# ML estimates for known or invented materials (not simulated directly)

According to ML-r2SCAN on a learned potential's paths, S interstitial migration in Rh₃Mn₂S₂ (R3̄m) (path: the easiest) has a migration barrier of 0.91 eV.
At the ML-HSE06 on a learned potential's paths level, Ra vacancy (V_{Ra}) diffusion in Ra₇SrFe₈O₂₀ (R3̄m) (ion charge: 2, path: the easiest) shows a migration barrier of 1.68 eV.
According to ML-HSE06 on a learned potential's paths, Y vacancy (V_{Y}) diffusion in NaYW₂O₈ (I4̄) (ion charge: 2, path: the easiest) has a migration barrier of 2.66 eV.
According to ML-r2SCAN on a learned potential's paths, Sm vacancy (V_{Sm}) diffusion in SmTaB₄ (P6/mmm) (path: the easiest) has a migration barrier of 3.00 eV.
According to ML-HSE06 on a learned potential's paths, Sr migration by the vacancy mechanism in Sr5(AsO4)3F (P63/m) (charge: 2, path: the easiest) has a migration barrier of 1.43 eV.
At the ML-r2SCAN on a learned potential's paths level, Tc migration by the interstitial mechanism in TiTaTc (Imma) (path: the easiest) shows a migration barrier of 0.62 eV.
At the ML-r2SCAN+rVV10 on a learned potential's paths level, Cs vacancy (V_{Cs}) diffusion in CsRbGd₂S₄ (P6̄m2) (ion charge: 1, path: the easiest) shows a migration barrier of 0.63 eV.
At the ML-r2SCAN+rVV10 on a learned potential's paths level, Rh vacancy (V_{Rh}) diffusion in FrRh₅S₈ (C2/m) (ion charge: 2, path: the easiest) shows a migration barrier of 1.95 eV.
At the ML-r2SCAN on a learned potential's paths level, Sr interstitial migration in Sr₄HfTi₃O₁₂ (I4mm) (ion charge: 2, path: the easiest) shows a migration barrier of 0.63 eV.
At the ML-r2SCAN on a learned potential's paths level, Ir interstitial migration in Zr₁₂ZnIn₄Ir₃ (P1) (path: the easiest) shows a migration barrier of 1.17 eV.
According to ML-HSE06 on a learned potential's paths, Se vacancy (V_{Se}) diffusion in In₂Se₅ (Cc) (ion charge: 2, path: the easiest) has a migration barrier of 0.82 eV.
At the ML-HSE06 on a learned potential's paths level, F vacancy (V_{F}) diffusion in K₂PdF₄ (P4/mmm) (ion charge: -1, path: the easiest) shows a migration barrier of 0.37 eV.
According to ML-r2SCAN on a learned potential's paths, Ca interstitial migration in CaC₂ (P3̄m1) (path: the easiest) has a migration barrier of 0.61 eV.
According to ML-r2SCAN on a learned potential's paths, O interstitial migration in Sc₂AsO (Cmcm) (path: the easiest) has a migration barrier of 0.83 eV.
According to ML-HSE06 on a learned potential's paths, Cd migration by the interstitial mechanism in SrCd2O3 (R-3m) (charge: 2, path: the easiest) has a migration barrier of 0.31 eV.
According to ML-HSE06 on a learned potential's paths, Mg vacancy (v_{Mg}) diffusion in Mg₄VCd₆O₁₄ (P3₁12) (ion charge: 2, path: the easiest) has a migration barrier of 1.58 eV.
According to ML-r2SCAN on a learned potential's paths, Ir migration by the vacancy mechanism in CuIr (P4/mmm) (path: the easiest) has a migration barrier of 2.14 eV.
At the ML-HSE06 on a learned potential's paths level, Ag interstitial migration in AgZn₂GaS₄ (Pmn2₁) (ion charge: 1, path: the easiest) shows a migration barrier of 0.21 eV.
According to ML-r2SCAN+U on a learned potential's paths, Co vacancy (V_{Co}) diffusion in columbite CoNb₂O₆ (ion charge: 2, path: the easiest) has a migration barrier of 1.55 eV.
At the ML-r2SCAN on a learned potential's paths level, S interstitial migration in PrSiS₃ (P2₁/c) (path: the easiest) shows a migration barrier of 0.52 eV.
At the ML-HSE06 on a learned potential's paths level, Mg vacancy (V_{Mg}) diffusion in Mg₅(BO₃)₃F (Cm) (ion charge: 2, path: the easiest) shows a migration barrier of 0.97 eV.
According to ML-r2SCAN on a learned potential's paths, Al migration by the interstitial mechanism in AuAl (P-4m2) (path: the easiest) has a migration barrier of 0.50 eV.
At the ML-r2SCAN on a learned potential's paths level, Y vacancy (V_{Y}) diffusion in Y₃SbO₇ (Cmcm) (ion charge: 3, path: the easiest) shows a migration barrier of 2.56 eV.
At the ML-r2SCAN on a learned potential's paths level, B migration by the vacancy mechanism in Mn4Pt3B2 (P4/mmm) (path: the easiest) shows a migration barrier of 1.53 eV.